Estimated by a model fitted to DFT

ML-predicted r²SCAN+rVV10 run on FeSn(10-10)/tetragonal BaTiO3(210) stack (remark: this method failed a lab check: work of separation) finished: work of separation = 1.07 J/m²
ML-predicted r²SCAN+rVV10 run on PtSi(100)/Cd(0001) stack finished: work of separation = 1.79 J/m²
ML-predicted r²SCAN+rVV10 run on Zr3Ge(100)/CdF2(110) stack (remark: this method failed a lab check: work of separation) finished: work of separation = 3.16 J/m²
ML-predicted r²SCAN+rVV10 run on PdSb2(110)/Pt(100) stack finished: work of separation = 3.32 J/m²
ML-predicted r²SCAN+rVV10 run on Be(10-10)/ThNi2(10-10) stack finished: work of separation = 4.44 J/m²
ML-predicted r²SCAN+rVV10 run on Fm-3m TbTe(100) on Pca21 PtGeSe(010) (remark: this method failed a lab check: work of separation) finished: work of separation = 1.3 J/m²
ML-predicted r²SCAN+rVV10 run on YGe3(001)/CaMg2Bi2(0001) stack (remark: this method failed a lab check: work of separation) finished: work of separation = 1.06 J/m²
ML-predicted r²SCAN+rVV10 run on Bi4Se3(0001)/ZrGe2(021) stack finished: work of separation = 0.67 J/m²
ML-predicted r²SCAN+rVV10 run on Fm-3m ScSe(100) on P-3m1 MgBr2(0001) (remark: this method failed a lab check: work of separation) finished: work of separation = 0.28 J/m²
ML-predicted r²SCAN+rVV10 run on NbO(100)/ZrTe3(001) stack finished: work of separation = 1.92 J/m²
ML-predicted r²SCAN+rVV10 run on TiRu(110)/KAs(001) stack (remark: this method failed a lab check: work of separation) finished: work of separation = 1.58 J/m²
ML-predicted r²SCAN+rVV10 run on Bi(0001)/PbBr2(001) stack (remark: this method failed a lab check: work of separation) finished: work of separation = 0.33 J/m²
ML-predicted r²SCAN+rVV10 run on LaMg(110)/δ-NbN(100) stack finished: work of separation = 2.11 J/m²
ML-predicted r²SCAN+rVV10 run on R-3m HgIn(10-14) on I41/amd HfSiO4(110) (remark: this method failed a lab check: work of separation) finished: work of separation = 0.4 J/m²
ML-predicted r²SCAN+rVV10 run on Fm-3m TiC(100) on Pmn21 Cu2ZnSiS4(010) (remark: this method failed a lab check: work of separation) finished: work of separation = 0.79 J/m²
ML-predicted r²SCAN+rVV10 run on Pnma Ni2Si(100) on Pm-3m YMg(110) finished: work of separation = 3.63 J/m²
ML-predicted r²SCAN+rVV10 run on GeAsSe(001)/KBr(110) stack finished: work of separation = 0.21 J/m²
ML-predicted r²SCAN+rVV10 run on Ru7B3(0001)/AlP(111)B stack (remark: this method failed a lab check: work of separation) finished: work of separation = 3.81 J/m²
ML-predicted r²SCAN+rVV10 run on PrOBr(001)/BaCl2(100) stack finished: work of separation = 0.3 J/m²
ML-predicted r²SCAN+rVV10 run on TbHg(110)/cubic C(110) stack (remark: this method failed a lab check: work of separation) finished: work of separation = 3.61 J/m²
ML-predicted r²SCAN+rVV10 run on SnS(100)/Bi2O2Se(103) stack finished: work of separation = 0.51 J/m²
ML-predicted r²SCAN+rVV10 run on R-3m NaRhO2(10-14) on P42/mnm ZnF2(100) finished: work of separation = 1.05 J/m²
ML-predicted r²SCAN+rVV10 run on ZnTe(110)/RbN3(001) stack finished: work of separation = 0.51 J/m²
ML-predicted r²SCAN+rVV10 run on PrB6(111)/Si2N2O(010) stack (remark: this method failed a lab check: work of separation) finished: work of separation = 1.89 J/m²